ML-r²SCAN predicts that Ge2 La1 Mg2 [#123] has a resistivity times mean free path of 21.9 ×10⁻¹⁶ Ω m². ML-r²SCAN gives Ag2 Pa1 S6 V2 [#12] a resistivity times mean free path of 228 ×10⁻¹⁶ Ω m². ML-r²SCAN gives Ag2 Ca1 Sn1 [#59] a resistivity times mean free path of 38.0 ×10⁻¹⁶ Ω m². ML-r2SCAN+rVV10 gives I3 La5 Si5 [#12] a resistivity times mean free path of 59.9 ×10⁻¹⁶ Ω m². ML-r²SCAN gives ScFePt6 [P4/mmm] a resistivity times mean free path of 12.2 ×10⁻¹⁶ Ω m². ML-r²SCAN gives Co2 Gd4 Mg3 [#10] a resistivity times mean free path of 27.8 ×10⁻¹⁶ Ω m². ML-r²SCAN gives La2 Mn1 Rh3 Si4 [#115] a resistivity times mean free path of 22.0 ×10⁻¹⁶ Ω m². ML-r²SCAN gives Mn2 Sb1 Te3 [#6] a resistivity times mean free path of 46.4 ×10⁻¹⁶ Ω m². ML-r²SCAN predicts that Mg1 O4 Ti5 [#123] has a resistivity times mean free path of 20.6 ×10⁻¹⁶ Ω m². ML-r²SCAN predicts that Ga1 Mg1 Pt3 [#11] has a resistivity times mean free path of 16.5 ×10⁻¹⁶ Ω m². ML-r2SCAN+rVV10 predicts that Ca3In2Bi4 [Pnnm] has a resistivity times mean free path of 500 ×10⁻¹⁶ Ω m². ML-r²SCAN gives Mg25 Si9 [#147] a resistivity times mean free path of 39.0 ×10⁻¹⁶ Ω m². ML-r²SCAN gives Au4 Mg3 Sn1 [#123] a resistivity times mean free path of 12.0 ×10⁻¹⁶ Ω m². ML-r²SCAN gives VRu4Ge [C2/m] a resistivity times mean free path of 12.2 ×10⁻¹⁶ Ω m². ML-r²SCAN gives Ru3 Si4 [#98] a resistivity times mean free path of 27.3 ×10⁻¹⁶ Ω m². ML-r²SCAN predicts that Cs2 O12 Pa1 Te3 [#166] has a resistivity times mean free path of 63.9 ×10⁻¹⁶ Ω m².